1. Li2TaNbO6 (R3): ML-r2SCAN maximum thin-film energy harvesting figure of merit 38.2 GPa
2. Hf2MoCu (P4/mmm): ML-r2SCAN ρ_0λ product 9 ×10⁻¹⁶ Ω m²
3. Ba2Si4Ni6Bi5Pd6 (Amm2): ML-r2SCAN density of states at the Fermi energy 0.45 per eV per atom
4. Sn2H3ScO2 (P21/m): ML-r2SCAN+rVV10 density of states effective mass for electrons 1.3 m_e
5. Mg2TaN3 (C2/m), O on N's site, in the growth that favours it most: ML-r2SCAN with HSE06 band edges (remark: further charges may be stable) formation energy at the VBM for charge state +1 -1.5 eV
6. MgTi3Pd12 (P4/mmm): ML-r2SCAN dielectric loss factor ε″ at 633 nm wavelength 44
7. Sc4Bi2AsSb (P2/m): ML-r2SCAN single-crystal elastic constant C33 111 GPa
8. Gd5Pd2Sb (I4/mcm): ML-r2SCAN minimum plasma energy ħω_p 1.8 eV